1. F6NaTlY in P312: ML-r2SCAN+U shifted to the HSE06 gap direct-transition absorption coefficient α(589 nm) 0 per μm